Sr2Al7Si (P-4m2) was studied in ML-r2SCAN, where its daylight through a 10 nm film equals 13.6 %.
YCuZn (P-42m, #111) was studied in ML-r2SCAN, where its daylight through a 10 nm film equals 36.5 %.
CeZrZn6Co2Ir2 (P-6m2) was studied in ML-r2SCAN, where its daylight through a 10 nm film equals 20.5 %.
CoP3RuPt5 (Amm2, #38) was studied in ML-r2SCAN, where its daylight through a 10 nm film equals 20.4 %.
Within ML-r2SCAN, Ge6Mn (R-3, #148) is found to have a daylight through a 10 nm film of 18.6 %.
RbTe4 (I4/mmm, #139) was studied in ML-r2SCAN, where its daylight through a 10 nm film equals 48.3 %.
Within ML-r2SCAN, LaPt6Al5 (Fddd) is found to have a daylight through a 10 nm film of 29.5 %.
La4Ir2S (R-3m, #166) was studied in ML-r2SCAN+rVV10, where its daylight through a 10 nm film equals 51.0 %.
Within ML-r2SCAN, CeGa3 (Pm-3m, #221) is found to have a daylight through a 10 nm film of 15.3 %.
Within ML-r2SCAN, Ba2Cu2Si3 (Cmcm) is found to have a daylight through a 10 nm film of 33.3 %.
Y4Al3Si (Imm2, #44) was studied in ML-r2SCAN, where its daylight through a 10 nm film equals 35.0 %.
Within ML-r2SCAN, Sr2Ni3Hg4Au3N3 (Pmmn) is found to have a daylight through a 10 nm film of 32.2 %.
SmAu6S8 (R-3) was studied in ML-r2SCAN, where its daylight through a 10 nm film equals 47.2 %.
Within ML-r2SCAN, Zr5SiGeSb (Cm) is found to have a daylight through a 10 nm film of 27.0 %.
ZrW2C3 (P-3m1, #164) was studied in ML-r2SCAN, where its daylight through a 10 nm film equals 32.5 %.
Within ML-r2SCAN, NbPd3 (Pmmn, #59) is found to have a daylight through a 10 nm film of 12.8 %.